amorphous Ge39Sb13S48 was studied in an ML model of a learned potential, where its density equals 3.82 g/cm³.
Within an ML model of a learned potential, non-crystalline Si$_{0.89}$Y$_{0.11}$O$_x$N$_y$ (N/(N+O) = 0.14) is found to have a density of 2.65 g/cm³.
amorphous As oxynitride with 36% N was studied in an ML model of a learned potential, where its density equals 3.96 g/cm³.
amorphous Si55Ta42Al3 oxide was studied in an ML model of a learned potential, where its density equals 4.17 g/cm³.
amorphous Mg71S29 oxynitride with 9% N was studied in an ML model of a learned potential, where its density equals 3.09 g/cm³.
Within an ML model of a learned potential, non-crystalline As$_{15}$Ge$_4$Te$_{81}$ is found to have a density of 5.62 g/cm³.
Within an ML model of a learned potential, non-crystalline As$_{57}$Ga$_{18}$Se$_{25}$ is found to have a density of 4.67 g/cm³.
Within an ML model of a learned potential, amorphous Si77Al9Mg7La7 oxide is found to have a density of 2.58 g/cm³.
Within an ML model of a learned potential, amorphous Ti67Sc19Al14 oxide is found to have a density of 4.16 g/cm³.
non-crystalline Ga$_6$Ge$_{14}$S$_{34}$Si$_{33}$Te$_{13}$ was studied in an ML model of a learned potential, where its density equals 3.12 g/cm³.
Within an ML model of a learned potential, non-crystalline Si$_{0.71}$La$_{0.17}$Y$_{0.07}$Sc$_{0.05}$O$_{1.855}$ is found to have a density of 3.22 g/cm³.
non-crystalline Mg$_{0.64}$Al$_{0.28}$Si$_{0.08}$O$_{1.22}$ was studied in an ML model of a learned potential, where its density equals 2.87 g/cm³.
Within an ML model of a learned potential, non-crystalline As$_{13}$Te$_{87}$ is found to have a density of 5.77 g/cm³.
a-Ge$_7$Mg$_{76}$Si$_{17}$ was studied in an ML model of a learned potential, where its density equals 3.14 g/cm³.
Within an ML model of a learned potential, a-SiO2–TiO2 (88 mol% SiO2, 12 mol% TiO2) is found to have a density of 2.24 g/cm³.
non-crystalline Ga$_9$Ge$_{39}$Te$_{52}$ was studied in an ML model of a learned potential, where its density equals 5.34 g/cm³.
Within an ML model of a learned potential, non-crystalline Si$_{0.82}$Mg$_{0.13}$Ta$_{0.05}$O$_{1.895}$ is found to have a density of 2.53 g/cm³.
Within an ML model of a learned potential, non-crystalline Si$_{0.63}$La$_{0.27}$Mg$_{0.1}$O$_x$N$_y$ (N/(N+O) = 0.3) is found to have a density of 3.93 g/cm³.
a-(SrO)0.5(Al2O3)0.22(MgO)0.28 was studied in an ML model of a learned potential, where its density equals 3.64 g/cm³.
Within an ML model of a learned potential, non-crystalline Ga$_{41}$Sb$_{13}$Te$_{46}$ is found to have a density of 5.28 g/cm³.
Within an ML model of a learned potential, non-crystalline Al$_{0.71}$Si$_{0.24}$Ti$_{0.05}$O$_x$N$_y$ (N/(N+O) = 0.07) is found to have a density of 2.81 g/cm³.
Within an ML model of a learned potential, non-crystalline Ge$_{17}$S$_{80}$Se$_3$ is found to have a density of 2.28 g/cm³.
amorphous Si67Al28Ti5 oxide was studied in an ML model of a learned potential, where its density equals 2.32 g/cm³.
Within an ML model of a learned potential, non-crystalline Sr$_{0.46}$Al$_{0.32}$Sc$_{0.22}$O$_{1.27}$ is found to have a density of 3.85 g/cm³.